Throughout this document, values are a machine-learned model's estimates of what the named functional would produce, not calculations or measurements. Some random noise has been added.

For reference, the ML-estimated HSE06 neutral-pair binding energy for the nearest-neighbour configuration of Ru occupying one Ti site and substitutional Se on the O site in TiO2 (I41/amd) is 1.42 eV.
The table lists the ML-estimated HSE06 pairwise binding energy for a single W interstitial and P substituting for La on neighbouring sites in rhombohedral LaAlO3 (remark: all defects neutral) as 5.4 eV.
Here the complex binding energy (sum of the two neutral formation energies minus that of the neutral pair) for interstitial B directly beside substitutional As on the P site in GaP (F-43m) is given by ML-estimated HSE06 as 0.16 eV.
The table lists the ML-estimated HSE06 neutral binding energy (referenced to the two isolated neutral defects, positive if pairing is favoured) for the nearest-neighbour configuration of an interstitial Al atom and Sb on the O sublattice in Hf0.5Zr0.5O2 in hafnia's polar orthorhombic form, with Hf and Zr in alternate (001) planes as 1.8 eV.
If you need the neutral-pair binding energy (positive when the pair is more stable than its separate neutral parts) for Zn on the Si sublattice paired with one Zn atom in an interstitial position at nearest-neighbour distance in zircon, ZrSiO4, ML-estimated HSE06 gives 6.95 eV.
With exchange and correlation described by ML-estimated HSE06, the pair dissociation energy (energy needed to split the neutral pair into isolated neutral defects) for the Sb-on-Al substitution and a vacancy on the Al sublattice on neighbouring sites in wurtzite AlN is about 5.7 eV.
Note that the ML-estimated HSE06 neutral binding energy (referenced to the two isolated neutral defects, positive if pairing is favoured) for Cd at a site normally held by Hf and Pt at a site normally held by Hf on neighbouring sites in HfSiO4 (I41/amd) is 1.13 eV.
The short answer is that the ML-estimated HSE06 association energy (energy released on pairing, with all species neutral) for HfO2 (P21/c) containing the Al interstitial and the Se_O substitutional defect as nearest neighbours is 0.2 eV.
ML-estimated HSE06 puts the neutral-state binding energy for the first-neighbour pair formed by an interstitial Hf atom and Te substituting for O in θ-Al2O3 at -0.60 eV.
The ML-estimated HSE06 data give the binding energy (separated minus paired, all defects neutral) for As on the O sublattice immediately neighbouring As substituting for O in Hf0.5Zr0.5O2 in hafnia's polar orthorhombic form, with Hf and Zr in alternate (001) planes as 2.0 eV.
For an empty Cd lattice site and P on the Cd sublattice on neighbouring sites in zinc-blende CdTe, we find the ML-estimated HSE06 complex binding energy (sum of the two neutral formation energies minus that of the neutral pair) to be about 1.9 eV.
Checked the ML-estimated HSE06 pair binding energy (neutral charge states, negative if unbound) for the nearest-neighbour configuration of B at an interstitial site and P at a site normally held by O in Sc2O3 (Ia-3) and got 3.31 eV.
The table lists the ML-estimated HSE06 binding energy (energy released when two neutral defects form a neutral pair) for the Al_i defect directly beside the W_i defect in rutile TiO2 as -1.2 eV.
